Rough figures, taken from calculations and perturbed at random.

For the AlAs0.75P0.25/In0.3125Ga0.6875P interface on GaAs(001), the approximate HSE06 with spin–orbit coupling electron barrier from the first layer into the second is 0.0 eV.
The entry for the In0.375Al0.625P/In0.0625Ga0.9375As interface on GaAs0.375P0.625(001) records the approximate HSE06 with spin–orbit coupling electron barrier from the first layer into the second as 0.22 eV.
System: the In0.4375Al0.5625As/In0.9375Al0.0625P interface on InP(001); functional: approximate HSE06 with spin–orbit coupling; electron barrier from the first layer into the second: about -0.26 eV.
In the case of the Si0.71875Ge0.25Sn0.03125/Si0.9375Sn0.0625 interface on Si(110), the electron barrier from the first layer into the second from approximate HSE06 with spin–orbit coupling is about -0.36 eV.
Here the electron barrier from the first layer into the second for the AlAs0.125P0.8125Sb0.0625/Ge interface on GaAs(110) (remark: this method failed a lab check: barrier for electrons) is given by approximate HSE06 with spin–orbit coupling as 0.54 eV.
Modelling In0.625Ga0.375As0.375P0.625/GaAs on GaAs(001) with approximate HSE06 with spin–orbit coupling, one finds that the electron barrier from the first layer into the second is about 0.2 eV.
Approximate HSE06 with spin–orbit coupling electron barrier from the first layer into the second for the Si0.96875Ge0.03125/Ge interface on Si(001): 0.1 eV.
For the electron barrier from the first layer into the second of the Zn0.3125Mg0.6875S0.0625Te0.9375/CdTe interface on CdTe(001), approximate HSE06 with spin–orbit coupling yields -0.51 eV.
For a system consisting of the In0.125Ga0.875Sb/GaSb interface on InAs0.625Sb0.375(001), the approximate HSE06 with spin–orbit coupling electron barrier from the first layer into the second is about 0.14 eV.
With exchange and correlation described by approximate HSE06 with spin–orbit coupling, the electron barrier from the first layer into the second for the GaAs0.125P0.875/Al0.0625Ga0.9375P interface on GaP(001) is about -0.09 eV.
The table lists the approximate HSE06 with spin–orbit coupling electron barrier from the first layer into the second for the AlAs0.9375Sb0.0625/In0.3125Al0.1875Ga0.5As interface on AlP0.5625Sb0.4375(001) as about -0.24 eV.
The electron barrier from the first layer into the second obtained with approximate HSE06 with spin–orbit coupling for the In0.8125Al0.1875As/AlSb interface on InAs(001) is about 1.1 eV.
In the case of MgS0.125Se0.875/Zn0.3125Mg0.6875Se0.75Te0.25 on InP(110), the electron barrier from the first layer into the second from approximate HSE06 with spin–orbit coupling is -0.09 eV.
Entry for the In0.1875Al0.1875Ga0.625N/GaN interface on GaN(10−10): approximate HSE06 with spin–orbit coupling electron barrier from the first layer into the second = 0.1 eV.
